Calculated results with some random noise added

argutite (GeO2), vacancy–antimony defect pair (VGe–SbGe) by approximate HSE06 (remark: v_Ge can rearrange into a lower defect) => Eb for Fermi energy at mid-gap (> 0 is attractive) 1.92 eV
hexagonal GaN [#186], gallium-vacancy-assisted migration of gallium-site aluminum, wurtzite, 3- charge state by approximate HSE06 => migration energy in the (0 0 1) plane 2.26 eV
monoclinic HfO4Zr [#7], fluorine–aluminum defect pair (FO–AlZr), an ordered alloy by approximate HSE06 => Eb for Al_{Zr}⁻¹ + F_{O}⁻¹ -> (Al_{Zr}–F_{O})⁻² (> 0 is attractive) 0.18 eV
orthorhombic HfO2 [#29], zirconium–scandium defect pair (ZrHf–ScHf) by approximate HSE06 => Eb for Fermi energy at mid-gap (> 0 is attractive) 0.17 eV
3C-GaP, zinc–zinc defect pair (ZnGa–ZnGa) by approximate HSE06 => Eb for neutral defects (> 0 is attractive) 0.32 eV
monoclinic GaInO4Zn [#10], fluorine–nitrogen defect pair (F_{i}–N_{O}), an ordered alloy by approximate HSE06 (remark: N_O–F_i can rearrange into a lower defect; F_i can rearrange into a lower defect) => Eb for N_{O}⁰ + F_{i}⁻¹ -> (N_{O}–F_{i})⁻¹ (> 0 is attractive) 0.03 eV
zinc-blende InP, vacancy–tin defect pair (VIn–SnIn) by approximate HSE06 (remark: Sn_In–v_In(+1) can rearrange into a lower defect; Sn_In–v_In(0) can rearrange into a lower defect; Sn_In–v_In can rearrange into a lower defect) => (+1/0) thermodynamic transition level above the valence band edge -0.09 eV
alpha-Al2O3 [R-3c], Ti on Al's site next to Zr on Al's site by approximate HSE06 => (−1/−2) thermodynamic transition level above the valence band edge 7.85 eV
Si-I, tellurium–germanium defect pair (TeSi–GeSi) by approximate HSE06 => (+1/0) thermodynamic transition level above the valence band edge 0.49 eV
β-Ga2O3 [C2/m], C on O's site next to interstitial Ga by approximate HSE06 (remark: at or just beyond a band edge in HSE06) => (+1/−1) thermodynamic transition level above the valence band edge 4.55 eV
rhombohedral AlLaO3 [#167], migration of the silicon interstitial, rhombohedral, neutral charge state by approximate HSE06 (remark: r2SCAN's barrier changed by -0.34 eV from the smaller supercell to the larger, so it may not be converged in the cell's size) => migration barrier in all three dimensions 1.23 eV
h-BN, nitrogen–aluminum defect pair (NB–AlB) by approximate HSE06 => Eb for neutral defects (> 0 is attractive) 0.27 eV
zinc-blende CSi, boron–aluminum defect pair (BSi–AlSi) by approximate HSE06 (remark: Al_Si(0) may not be converged) => Eb for Al_{Si}⁰ + B_{Si}⁰ -> (Al_{Si}–B_{Si})⁰ (> 0 is attractive) 0.59 eV
hafnon (HfO4Si), silicon–silicon defect pair (SiHf–SiHf) by approximate HSE06 => Eb for Si_{Hf}⁻¹ + Si_{Hf}⁻¹ -> (Si_{Hf}–Si_{Hf})⁻² (> 0 is attractive) 3.45 eV
cubic AsGa, vacancy–nitrogen defect pair (VAs–NAs) by approximate HSE06 (remark: N_As–v_As can rearrange into a lower defect; v_As can rearrange into a lower defect) => Eb for Fermi energy at the valence band edge (> 0 is attractive) 0.23 eV
In2O3 [Ia-3], As migration by the interstitial mechanism, bixbyite, charge +3 by approximate r2SCAN => migration barrier in all three dimensions 1.53 eV
monoclinic O2Zr, scandium–hafnium defect pair (ScZr–HfZr) by approximate HSE06 => (0/−1) thermodynamic transition level above the valence band edge 0.63 eV
α-quartz SiO2 [P3221], Si vacancy by approximate HSE06 (remark: the host may rearrange around v_Si(-2)) => (0/−2) thermodynamic transition level above the valence band edge 3.9 eV
C [Fd-3m], S on C's site next to S on C's site by approximate HSE06 => Eb for S_{C}⁰ + S_{C}⁺¹ -> (S_{C}–S_{C})⁺¹ (> 0 is attractive) 0.8 eV
orthorhombic N2OSi2 [#36], substitutional aluminum impurity at the silicon site (AlSi) by approximate HSE06 => (+1/0) thermodynamic transition level above the valence band edge 0.4 eV
molybdenite (MoS2) [#194], hydrogen–vacancy defect pair (H_{i}–V_{S}) by approximate HSE06 => (0/−1) thermodynamic transition level above the valence band edge 0.65 eV
A-La2O3, vacancy–fluorine defect pair (VLa–FO) by approximate HSE06 (remark: F_O–v_La can rearrange into a lower defect) => Eb for F_{O}⁺¹ + V_{La}⁻³ -> (F_{O}–V_{La})⁻² (> 0 is attractive) 0.92 eV
w-AlN, sulfur–sulfur defect pair (SN–SN) by approximate HSE06 => Eb for S_{N}⁺¹ + S_{N}⁺¹ -> (S_{N}–S_{N})⁺² (> 0 is attractive) -1.04 eV